Estimates, from a fitted model

Table. ML-estimated formation energy [eV per atom].
Al2Ag: -0.06
Al<sub>2</sub>GeHf: -0.48
ruthenium tetroxide (RuO<sub>4</sub>): -0.64
CdGd<sub>2</sub>S<sub>4</sub>: -1.88
Ag<sub>19</sub>AsS<sub>3</sub>Se<sub>12</sub>Si<sub>2</sub>: -0.22
FeH<sub>2</sub>O<sub>5</sub>Te: -1.26
NiTi3: -0.25
NaAuBr4: -0.74
TcTe2: -0.24
thallium(I) trithiocarbonate (Tl<sub>2</sub>CS<sub>3</sub>): -0.19
MnRu: -0.09
Ba<sub>3</sub>H<sub>8</sub>Na<sub>2</sub>: -0.51
osmium trioxide (OsO<sub>3</sub>): -0.96
Zn2C: 0.15
CeV2H2O6 [P-3m1, No. 164]: -2.50
F<sub>12</sub>Ho<sub>2</sub>KNa<sub>2</sub>Nd: -3.99
Na3AgTe2: -0.84
Mn<sub>13</sub>Tm: -0.06
nickel orthotitanate (Ni<sub>2</sub>TiO<sub>4</sub>): -2.13
MnPt3O6: -0.92
H<sub>3</sub>Ho<sub>7</sub>O<sub>18</sub>Si<sub>3</sub>: -3.35
Bi<sub>3</sub>Sc<sub>5</sub>: -0.76
CdH<sub>6</sub>O<sub>7</sub>S: -1.26
Al<sub>2</sub>Co: -0.40